Output of a DFT surrogate (not simulated directly):

According to ML-r2SCAN+rVV10 with HSE06 band edges, a Ba2BiSbO6 (01-12)/MoO3 (100) stack has a valence-band edge of Ba2BiSbO6 above that of MoO3 of 2.7 eV.
At the ML-r2SCAN+rVV10 with HSE06 band edges level, an AlP (100)/LiF (100) stack shows a valence-band edge of AlP above that of LiF of 5.9 eV.
At the ML-r2SCAN+rVV10 with HSE06 band edges level, a NaScO2 (10-14)/rhombohedral Al2O3 (11-23) stack shows a valence-band edge of NaScO2 above that of Al2O3 of 0.4 eV.
At the ML-r2SCAN+rVV10 with HSE06 band edges level, a Mg4Nb2O9 (0001)/Sr2NI (0001) stack shows a valence-band edge of Mg4Nb2O9 above that of Sr2NI of -0.2 eV.